Surrogate-model predictions

We ran estimated r2SCAN+rVV10 on the rhombohedral Bi(0001)/zinc-blende AlSb(111)A interface (remark: this method failed a lab check: work of separation) and found that its work of separation is 0.54 J/m^2.

When the rhombohedral Sr3P2O8(0001)/antifluorite Na2Te(111) interface is calculated with estimated r2SCAN+rVV10, the work of separation is 0.88 J/m^2.